Machine-learning estimates, not calculations

Fm-3m KF(100) on Fd-3m ZnAl2O4(100); ML-r2SCAN+rVV10; work of separation: 1 J/m²
tetragonal Cu2HgSiTe4 (001)/orthorhombic SiSe2 (010) stack; ML-r2SCAN+rVV10; work of separation: 0.4 J/m²
F-43m AlSb(100) on I-42d CuInTe2(001); ML-r2SCAN+rVV10; work of separation: 1.9 J/m²
hexagonal C (0001)/orthorhombic RuGa2 (010) stack; ML-r2SCAN+rVV10 (remark: this method failed a lab check: work of separation); work of separation: 0.4 J/m²
orthorhombic RuGa2 (001)/rhombohedral InSe (0001) stack; ML-r2SCAN+rVV10; work of separation: 0.7 J/m²
cubic CsAu (100)/orthorhombic CaZrO3 (001) stack; ML-r2SCAN+rVV10; work of separation: 0.7 J/m²
rhombohedral CaCN2 (01-12)/kesterite Cu2ZnSnS4 (100) stack; ML-r2SCAN+rVV10; work of separation: 0.3 J/m²
hexagonal HfB2 (0001)/hexagonal CuS (0001) stack; ML-r2SCAN+rVV10; work of separation: 4.5 J/m²
C15 NdPt2 (111)/orthorhombic RuGa2 (001) stack; ML-r2SCAN+rVV10 (remark: this method failed a lab check: work of separation); work of separation: 3.2 J/m²
Pm-3m Cu3Au(111) on P4/nmm SnO(001); ML-r2SCAN+rVV10 (remark: this method failed a lab check: work of separation); work of separation: 1.2 J/m²
Pnma Ni2Si(100) on P-3m1 SiTe2(10-10); ML-r2SCAN+rVV10; work of separation: 2.7 J/m²